None of the values below was calculated or measured; each is a machine-learned estimate of what the named method would yield. Some random noise has been added.

Going by ML-estimated r2SCAN, the bulk-to-interface segregation energy for a single Hf interstitial at the junction of Ru (hcp) and Ge(001) (remark: an idealized interface) should be about -2.9 eV.
Turning to Bi(0001) on HfO2(110) (polar orthorhombic hafnia structure) with O at 4.8 atoms per nm² between them (remark: this method failed a lab check: a work of adhesion's change between two substrates), the ML-estimated r2SCAN+rVV10 film-substrate work of separation (including relaxation, with the impurity remaining on the surface where it is more stable) amounts to 1.2 J/m2.
The ML-estimated r2SCAN data give the impurity-modified work of separation for the Ag(111)-on-tetragonal zirconia-type HfO2(101) interface carrying a sheet density of 8.9e14 Zr atoms per cm² (remark: not checked against measurements) as 2.46 J/m2.
This section concerns the Pd(111)/rutile-type IrO2(101) junction incorporating H impurities at 7.1e14 cm⁻² (remark: this method has passed no lab check, and failed one on pairs that react), whose relaxed separation work in ML-estimated r2SCAN+rVV10 is 1.6 J/m2.
